| formula | space group | functional | remark | result |
|---|---|---|---|---|
| amorphous Ba₀.₈Zr₀.₂O₁.₂ on top of Ge | - | ML-r2SCAN with hybrid band edges | a learned potential made the glass; this method failed a lab check | CBM of the insulator relative to the semiconductor 2.0 eV |
| Cu₄ZnAl | P3m1 | ML-r²SCAN | - | bulk modulus B 142 GPa |
| amorphous Ge29Te60Se11 | - | ML-r2SCAN+rVV10 | a learned potential made the glass | ΔE_f 0.0 eV per atom |
| CsAlO₂ | P4/nmm | ML-HSE06 | - | estimated bandgap energy 5.1 eV |